ML estimates for known or invented materials

| crystal | symmetry | theory | E_f [eV atom⁻¹] |
|---|---|---|---|
| magnesium titanium tin oxide (Mg2TiSnO6) | R3, No. 146 | ML-r2SCAN | -2.75 |
| intermetallic BaLaPd4 | Pmmm, No. 47 | ML-r2SCAN | -0.70 |
| intermetallic Zr6Sn8Pd9Rh3 | Fmm2, No. 42 | ML-r2SCAN | -0.74 |
| barium titanium phosphide (Ba4TiP4) | P-43n, No. 218 | ML-r²SCAN+rVV10 | -1.31 |
| yttrium vanadium copper oxide (YVCu4O4) | R3m, No. 160 | ML-PBEsol | -1.52 |
| cobalt scandium vanadium nitride (CoSc2VN4) | Cmcm, No. 63 | ML-r2SCAN | -1.36 |
| rhenium osmium titanium silicide (ReOsTiSi2) | I4mm, No. 107 | ML-r2SCAN | -0.52 |
| Ca2Fe3V(TaO4)6 | P1, No. 1 | ML-r²SCAN+U | -2.85 |
| nickel boride (Ni3B2) | Pnnm, No. 58 | ML-PBEsol | -0.37 |
| Cs2Co2W2SeO13 | P-1, No. 2 | ML-r²SCAN+U | -1.70 |
| Mg2ZnSn2As4P4 | Cm, No. 8 | ML-r²SCAN+rVV10 | -0.28 |
| intermetallic Co2Mg5Cu | P-6m2, No. 187 | ML-r2SCAN | 0.10 |